Approximate values: calculated results with some random noise added.

Estimated Ev(β-Al0.25In0.5Ga1.25O3) - Ev(β-Al0.25Ga1.75O3) for β-Al0.25In0.5Ga1.25O3/β-(AlxGa1−x)2O3 (x = 0.125), strained to β-Ga2O3 (010) (remark: this method failed a lab check: barrier for holes) (approximate dielectric-dependent hybrid + SOC): about 0.1 eV.
Using approximate DFT-r2SCAN, we find that the interface segregation energy E_seg with respect to bulk Ge for the Ge/Si(110) heterojunction with Ga on an interfacial Ge or Si site (0.8×10¹⁴/cm²) is about 0.08 eV.
For the migration barrier for 3D diffusion of vacancy-mediated platinum diffusion on the tantalum sublattice in rocksalt TaC (Fm-3m) (remark: The search reached its limit of time before it had tried every likely hop, so a lower path is likelier than usual; The lowest form has the vacancy as far from the guest as the definition allows, so they may repel, and be kept together only by the definition), approximate DFT-r2SCAN yields about 4.02 eV.
For the Σ9(221) copper grain boundary containing an interstitial carbon impurity at position 3, the per-defect segregation energy at the approximate HSE06 (VASP, on a learned potential's structure, coarse mesh) level of theory is -0.25 eV.
Method: approximate HSE06 (Ansatz, on a learned potential's structure, mesh ang: 11.9); property: per-defect segregation energy; structure: a Σ13(134) grain boundary in Rh with S in hole 3; value: about -2.5 eV.
Evaluating the migration barrier for 3D diffusion for iron hopping between interstitial positions in zincblende BAs (F-43m, charge state 0, unpaired electrons: 2) with approximate DFT-HSE06 gives 2.01 eV.
What does approximate r2SCAN+rVV10 give for the ideal work of separation of a R-3m RbErO2(10-14)/F-43m LiAlSi(110) stack? about 1.3 J/m2.
For substitutional C on Ge or Si sites at the Si0.5Ge0.5/Si(111) interface (1.95×10¹⁴/cm²) (remark: the alloy is an ordered stand-in), we find the approximate DFT-r2SCAN interface segregation energy E_seg with respect to bulk Si to be -0.09 eV.
With approximate r2SCAN+rVV10 with HSE06 band edges, the Ec(BiOCl) - Ec(LaOCl) for BiOCl on LaOCl is -2.6 eV.
With the approximate DFT-r2SCAN functional, the highest TS energy among impurity hops for Cu migration by the vacancy mechanism in ZnSe (F-43m, zinc-blende, on Zn's site, paired with a vacancy of Zn, charge -2, unpaired electrons: 1) works out to 0.66 eV.
Q: What is the approximate r2SCAN+rVV10 ideal work of separation for Cmcm ZrSi(001) on R-3m BaGeF6(01-12) (remark: this method failed a lab check: work of separation)? A: about 0.9 J/m2.
System: Mo with Zr in solid solution (500 K); functional: approximate DFT-r2SCAN; E_seg at the most stable site: -1.2 eV.
The approximate DFT-r2SCAN impurity segregation energy (interface minus bulk Si0.5Ge0.5) for In in place of Ge or Si at the interface of Si0.5Ge0.5 on Si(001) (1.69×10¹⁴ per cm²) (remark: the alloy is an ordered stand-in) is about 0.1 eV.
For C on O's site next to Ta on Hf's site in monoclinic HfO2 (P21/c), the ε(+2/-1) − Ev at the approximate DFT-r2SCAN level of theory is 2.06 eV.
The table lists the approximate DFT-HSE06 pair binding energy (positive means attraction) for neutral defects for a pair made of a gallium vacancy and gallium-site tin in cubic GaAs (remark: Sn_Ga–v_Ga can rearrange into a lower defect; v_Ga can rearrange into a lower defect) as about 1.6 eV.
Result for a Ti(11-20) contact to ML α-In2Se3 (octahedral In down) (remark: the sheet didn't stay whole), approximate r2SCAN+rVV10 level, unrelaxed work of adhesion: 6.7 J/m2.
With exchange and correlation described by approximate DFT-HSE06, the metastable ε(0/-1) − Ev for a pair made of an aluminum vacancy and aluminum-site beryllium in cubic AlAs (remark: the host may rearrange around Be_Al–v_Al(0); Be_Al–v_Al can rearrange into a lower defect) is about 0.46 eV.
The table lists the approximate DFT-r2SCAN E_seg at the most stable site for C in Co at 750 K as -0.82 eV.
